Surrogate-model predictions

1. P4/mmm MnPd(110)/Pnma GeSe(001): surrogate r²SCAN+rVV10 (remark: this method failed a lab check: work of separation) ideal work of separation (W_sep) 1.53 J/m^2
2. P21/c Pt5Se4(001) on Pnma SrRuO3(100): surrogate r²SCAN+rVV10 ideal work of separation (W_sep) 1.38 J/m^2
3. Fm-3m Fe3Si(100)/Fm-3m Li2Te(111): surrogate r²SCAN+rVV10 (remark: this method failed a lab check: work of separation) ideal work of separation (W_sep) 0.92 J/m^2
4. Fd-3m MgCu2(100)/P6_3/m Nb3Se4(11-20): surrogate r²SCAN+rVV10 ideal work of separation (W_sep) 1.16 J/m^2
5. P-6m2 MoP(0001)/P6_3/mmc Hf(10-11): surrogate r²SCAN+rVV10 ideal work of separation (W_sep) 5.26 J/m^2
6. P6_3/mmc Tc(10-10)/I-4 BAsO4(100): surrogate r²SCAN+rVV10 (remark: this method failed a lab check: work of separation) ideal work of separation (W_sep) 2.2 J/m^2
7. I4/mmm TiAl3(001)/Pm-3m Ti3AlN(100): surrogate r²SCAN+rVV10 ideal work of separation (W_sep) 3.18 J/m^2
8. Ba(110) deposited on Sn-terminated Ti2SnC(0001) (211 MAX structure): surrogate r²SCAN+rVV10 (remark: this method has passed no lab check, and failed one on pairs that react) separation work 2.06 J/m^2
9. Fm-3m Ag(111)/P4/mbm Hf3Si2(110): surrogate r²SCAN+rVV10 ideal work of separation (W_sep) 2.94 J/m^2
10. P6/mmm YGa2(0001)/Pm-3n Nb3Sn(100): surrogate r²SCAN+rVV10 ideal work of separation (W_sep) 2.87 J/m^2
11. Pm-3m ScPd3(100)/I4/m Nb5Se4(110): surrogate r²SCAN+rVV10 ideal work of separation (W_sep) 1.93 J/m^2
12. Pm-3m TbHg(111)/P-3m1 CaMg2Sb2(0001): surrogate r²SCAN+rVV10 (remark: this method failed a lab check: work of separation) ideal work of separation (W_sep) 1.31 J/m^2
13. P-3m1 Co2AlSi2(11-20)/Pbcn AlTaO4(010): surrogate r²SCAN+rVV10 (remark: this method failed a lab check: work of separation) ideal work of separation (W_sep) 1.28 J/m^2
14. P4/mbm Mo3B2(100) on I41/amd TbPO4(110): surrogate r²SCAN+rVV10 (remark: this method failed a lab check: work of separation) ideal work of separation (W_sep) 1.46 J/m^2
15. P6_3/mmc ScTe(10-10)/Amm2 La4O4Se3(100): surrogate r²SCAN+rVV10 (remark: this method failed a lab check: work of separation) ideal work of separation (W_sep) 0.92 J/m^2
16. Pnma IrSi(010) on I4/mmm Sr2ZnN2(110): surrogate r²SCAN+rVV10 (remark: this method failed a lab check: work of separation) ideal work of separation (W_sep) 2.16 J/m^2